Estimates from a network trained on simulations for materials that may not exist:

[ML-DFT-r2SCAN] Ba₂Cu₃Ge₄W (No. 115): longitudinal sound velocity = 4.02 km s⁻¹
[ML-DFT-r2SCAN] Ba₅CuMg₅Ti₄ (No. 12): longitudinal sound velocity = 3.32 km s⁻¹